Estimates, from a fitted model

Table. ML-estimated bandgap [eV].
OsAlCa2O6, 1.5
BrNO3, 3.7
LiInTe2O6, 4.1
Fe3InNdLaO9, 2.0
Ba2CrSbO6 [P63/mmc], 2.3
FeCa2Ge2O7, 3.0
tetragonal V0.99Ni0.01Cl [#139], 1.6
Be3AsN, 1.6
Al2SrSi3O10, 7.5
Ni3Ca6CN7, 1.3
Be0.6Zn0.4Se, 3.9
SnAg2K2S4, 2.5
hexagonal In0.45Ga0.55NO0.052 [#186], 2.0
InAsS4, 2.8
ZnSb12H10O24, 3.3
FeH4Br3N, 3.2
KSb3V2O13, 2.6
EuCuPS3, 2.0
K2VSe2NO10, 2.9
HgLiP, 0.63
tetragonal Mo0.94PbW0.06O4 [#88], 3.6
IrPbSe, 0.56
Sr0.9Ba0.1CsO4, 3.8
Rb3TlBr6, 2.4
tetragonal Na0.82K0.18Ag2PS4 [#121], 2.9
triclinic TaKSiS5 [#2], 1.9
Na2SiS3, 3.8
Cs2Ga2Ag2MoO8, 2.9
Li2Bi2BrClO3, 3.2
Ba0.4Sr0.6ClI [Pnma], 5.5
NaNd0.01La0.99S3, 2.6
CdCsAsS4, 2.7